These calculated values have been blurred a little, so none is exact

Task: estimate the approximate HSE06 result for the V_La defect with the O vacancy as its nearest neighbour in rhombohedral LaAlO3.
Answer: binding energy (Fermi level at mid-gap) 1.29 eV

Task: estimate the approximate HSE06 result for an interstitial H atom as a nearest neighbour of Ti on the Hf sublattice in Hf0.5Zr0.5O2 in hafnia's polar orthorhombic form, with Hf and Zr in alternate (001) planes.
Answer: energy gain upon Ti_Hf(+1) + H_i(+1) → Ti_Hf–H_i(+2) 0.22 eV

Task: estimate the approximate HSE06 result for Ga on In's site next to Zn on In's site in bixbyite In2O3.
Answer: binding energy of the neutral pair 0.23 eV

Q: What does approximate HSE06 give for a complex of the Ga vacancy and a single Al atom replacing Ga at nearest-neighbour separation in InGaZnO4 in P2/m (an ordered alloy) (remark: the host may rearrange around Al_Ga–v_Ga(0); Al_Ga–v_Ga can rearrange into a lower defect; the host may rearrange around v_Ga(0); v_Ga can rearrange into a lower defect)?
A: The binding energy (positive if they attract) (Al_Ga(0) + v_Ga(0) → Al_Ga–v_Ga(0)) is 0.53 eV.

Q: What does approximate HSE06 give for a nearest-neighbor pair of a Te_As substitution and Cu on the Ga site in zinc-blende GaAs in F-43m?
A: The binding energy, neutral complex from neutral partners is 1.27 eV.

Task: estimate the approximate HSE06 result for the nearest-neighbour pair of interstitial H and the B monovacancy in cubic BN.
Answer: energy lowering upon pairing, v_B(0) + H_i(+1) → v_B–H_i(+1) 3.44 eV

Task: estimate the approximate HSE06 result for a complex of a F atom occupying a S site and substitutional Re on the Mo sublattice in bulk 2H-MoS2 (remark: the donor level of Re_Mo is probably too deep).
Answer: binding energy when E_F lies at the conduction band's bottom 0.75 eV

Task: estimate the approximate HSE06 result for a nearest-neighbor pair of a missing carbon atom and a N_C substitution in 3C-SiC in F-43m.
Answer: complex binding energy with E_F at the valence band's top -0.68 eV